# ML estimates for real and hypothetical materials (not simulated directly)

With ML-r²SCAN, we obtain for La2PtMg2 (space group I-43m) a density of states at the Fermi level with spin-orbit coupling of 0.9 per eV per atom.
With ML-r²SCAN, we obtain for Be2Zn3Ga12Cu (space group P4/mmm) a density of states at the Fermi level with spin-orbit coupling of 0.31 per eV per atom.